Within ML-r2SCAN, ordered Sr₀.₇₅Ca₂.₂₅Ge₄Rh (P4̄2m) is found to have a reflectance (650 nm) of 48.6 %.